Estimates for ideal, clean interfaces

Compound; Method; Remark; Result
Ni(001)/NiGe(011); estimated r2SCAN+rVV10; this method has passed no lab check, and failed one on pairs that react; separation work 3.31 J/m^2
Mg(0001) [P63/mmc]/La2O2Te(103) [I4/mmm]; estimated r2SCAN+rVV10; this method failed a lab check: work of separation; ideal work of separation (W_sep) 0.73 J/m^2
ThGe(100) [Fm-3m]/Na(100) [Im-3m]; estimated r2SCAN+rVV10; -; ideal work of separation (W_sep) 0.81 J/m^2
Ir(111)/Ti-terminated CaTiO3(010); estimated r2SCAN+rVV10; this method failed a lab check: a work of adhesion's change between two substrates; separation work 1.49 J/m^2